| Compound | Functional | Remark | n-type Schottky barrier height [eV] |
|---|---|---|---|
| monolayer ZrSe2 on HfN(100) | ML-r2SCAN+rVV10 with HSE06 band edges | this method failed a lab check | 0.2 |
| Co(10-10)–1L GaSe interface | ML-r2SCAN+rVV10 with HSE06 band edges | this method failed a lab check | 0.8 |
| TaSe2–1L PdSe2 interface | ML-r2SCAN+rVV10 with HSE06 band edges | this method failed a lab check | 1.7 |
| Fe(110)–1L SnSe interface | ML-r2SCAN+rVV10 with HSE06 band edges | this method failed a lab check | 0.8 |
| monolayer ZrS2 on Cu(110) | ML-r2SCAN+rVV10 with HSE06 band edges | this method failed a lab check | 0.4 |
| Bi(0001)–1L phosphorene interface | ML-r2SCAN+rVV10 with HSE06 band edges | this method failed a lab check | 0.5 |
| NbSe2–1L PdS2 interface | ML-r2SCAN+rVV10 with HSE06 band edges | this method failed a lab check | 1.5 |
| monolayer SnSe on Co(0001) | ML-r2SCAN+rVV10 with HSE06 band edges | this method failed a lab check | 0.7 |
| monolayer ZrS3 on VTe2 | ML-r2SCAN+rVV10 with HSE06 band edges | this method failed a lab check | 0.3 |
| NiSi2(110)–1L GaTe interface | ML-r2SCAN+rVV10 with HSE06 band edges | this method failed a lab check | 0.9 |
| monolayer PdSe2 on Ti(0001) | ML-r2SCAN+rVV10 with HSE06 band edges | this method failed a lab check | 1.2 |
| Co(10-10)–1L SnSe2 interface | ML-r2SCAN+rVV10 with HSE06 band edges | this method failed a lab check | 0.3 |